A fitted model's guesses for possibly hypothetical materials (not simulated directly):

ML-r2SCAN+rVV10 run on Rb2Gd2P4Se3O4 (#166), 300 K finished: coherences' conductivity κC as a percentage of total lattice thermal conductivity = 14.2
ML-r2SCAN+rVV10 run on YPaS4 (#12), 300 K finished: coherences' conductivity κC as a percentage of total lattice thermal conductivity = 0.6
ML-DFT-r2SCAN run on Ag2InAlSeS3 (#1), 300 K finished: coherences' conductivity κC as a percentage of total lattice thermal conductivity = 21.0
ML-DFT-r2SCAN run on CuTh2Nb3O12 (#15), 300 K finished: coherences' conductivity κC as a percentage of total lattice thermal conductivity = 30.0
ML-DFT-r2SCAN run on lithium metatitanate (#64), 300 K finished: coherences' conductivity κC as a percentage of total lattice thermal conductivity = 10.1
ML-r2SCAN+rVV10 run on Ba2MnZrS5 (#36), 300 K finished: coherences' conductivity κC as a percentage of total lattice thermal conductivity = 11.0
ML-DFT-r2SCAN run on Sr2BaZr2O7 (#113), 300 K finished: coherences' conductivity κC as a percentage of total lattice thermal conductivity = 34.6
ML-DFT-r2SCAN run on BaLa2HgS5 (#140), 300 K finished: coherences' conductivity κC as a percentage of total lattice thermal conductivity = 26.9
ML-r2SCAN+U run on MgMn2PbO6 (#146), 300 K finished: coherences' conductivity κC as a percentage of total lattice thermal conductivity = 7.4
ML-DFT-r2SCAN run on Ca7V3N9 (P-1), at 300 K finished: coherences' conductivity κC as a percentage of total lattice thermal conductivity = 18.5
ML-r2SCAN+U run on CoIn2HfO6 (#146), 300 K finished: coherences' conductivity κC as a percentage of total lattice thermal conductivity = 4.1
ML-r2SCAN+rVV10 run on Na2MoS4 (#62), 300 K finished: coherences' conductivity κC as a percentage of total lattice thermal conductivity = 26.1
ML-DFT-r2SCAN run on Cs4Ti3Pd2N30 (#187), 300 K finished: coherences' conductivity κC as a percentage of total lattice thermal conductivity = 35.5
ML-r2SCAN+rVV10 run on ZnIr2Te4 (#227), 300 K finished: coherences' conductivity κC as a percentage of total lattice thermal conductivity = 1.3
ML-DFT-r2SCAN run on RbMnP (P4/nmm), at 300 K finished: coherences' conductivity κC as a percentage of total lattice thermal conductivity = 1.0
ML-r2SCAN+U run on SmCu(SeO3)2Cl (P-1), at 300 K finished: coherences' conductivity κC as a percentage of total lattice thermal conductivity = 16.3
ML-DFT-r2SCAN run on Zn2SiSe4 (#121), 300 K finished: coherences' conductivity κC as a percentage of total lattice thermal conductivity = 0.9
ML-DFT-r2SCAN run on BaLu2PdO5 (P4/mbm), at 300 K finished: coherences' conductivity κC as a percentage of total lattice thermal conductivity = 14.7
ML-DFT-r2SCAN run on Rh2GeS5 (#2), 300 K finished: coherences' conductivity κC as a percentage of total lattice thermal conductivity = 0.6
ML-DFT-r2SCAN run on SrZrSeO6 (#163), 300 K finished: coherences' conductivity κC as a percentage of total lattice thermal conductivity = 6.6
ML-r2SCAN+rVV10 run on SrZn2Sb2 (Pnma), at 300 K finished: coherences' conductivity κC as a percentage of total lattice thermal conductivity = 14.4
ML-DFT-r2SCAN run on MgS2 (#205), 300 K finished: coherences' conductivity κC as a percentage of total lattice thermal conductivity = 2.3
ML-DFT-r2SCAN run on Al8Se3S15 (#114), 300 K finished: coherences' conductivity κC as a percentage of total lattice thermal conductivity = 8.4
ML-r2SCAN+U run on MgFeSiO4 (Pnma), at 300 K finished: coherences' conductivity κC as a percentage of total lattice thermal conductivity = 8.0
ML-DFT-r2SCAN run on K2CdSn2I4O14 (P1), at 300 K finished: coherences' conductivity κC as a percentage of total lattice thermal conductivity = 29.5
ML-DFT-r2SCAN run on In2CrO6 (Pnnm), at 300 K finished: coherences' conductivity κC as a percentage of total lattice thermal conductivity = 9.2
ML-r2SCAN+rVV10 run on Ba2ZnZrSe5 (#36), 300 K finished: coherences' conductivity κC as a percentage of total lattice thermal conductivity = 13.0
ML-r2SCAN+rVV10 run on SiSn2GeTe8 (P21), at 300 K finished: coherences' conductivity κC as a percentage of total lattice thermal conductivity = 21.5
ML-DFT-r2SCAN run on Rb3K(SeO3)2 (#164), 300 K finished: coherences' conductivity κC as a percentage of total lattice thermal conductivity = 29.1
ML-r2SCAN+rVV10 run on Be2Cd3Se5 (#40), 300 K finished: coherences' conductivity κC as a percentage of total lattice thermal conductivity = 2.6
ML-r2SCAN+U run on Mg6VInPt9O27 (#12), 300 K finished: coherences' conductivity κC as a percentage of total lattice thermal conductivity = 2.0
ML-r2SCAN+rVV10 run on RbTbCdAsS10 (#131), 300 K finished: coherences' conductivity κC as a percentage of total lattice thermal conductivity = 26.2